Estimates, from a fitted model

For each compound: ML-estimated band gap [electron volts]; ML-estimated thermal conductivity λ [W/(cm K)]
Cl0.05Ta0.95O2F = 4.07 0.0349
Sn0.2Ge0.8Se [Pnma, orthorhombic] = 1.07 0.0093
Ga6Te10Sb0.03Pb0.97 = 1.03 0.0099
SnGeSe2 = 0.95 0.0097
Cr0.48Fe1.52O3 = 1.83 0.076
CaO6 = 2.07 0.0199
Ce0.83La0.17O1.885 = 3.22 0.067
Bi2Br2CrO11 = 2.68 0.0107
Cs4HgSi2 = 0.95 0.00488
AgBiSe1.2S0.16O0.24Te0.4 = 0.46 0.00270
AgRb2S3.6Se0.4V = 1.72 0.0066
BaMgSe4Sn = 2.14 0.0085
O10Sm2ZnZr3 = 4.68 0.0160
Ag6O27S3Se5 [C2/c, monoclinic] = 3.30 0.0118
CuMnO3 [R-3, rhombohedral] = 1.22 0.0476
Ag2In1.75SiGa0.25Se6 = 1.81 0.0056